# Output of a DFT surrogate for real and hypothetical materials

ML-DFT (r2SCAN) run on amorphous SiO2/HfO2 with an oxide layer of 50% Ga and 50% Ca (remark: a learned potential made the glass; this method failed a lab check; the HfO2 is largely crystalline) finished: shift in threshold voltage = -0.451 V
ML-r²SCAN+rVV10 run on 1L phosphorene in contact with Ru(0001) finished: work of adhesion W_adh for rigid separation = 3.80 J m-2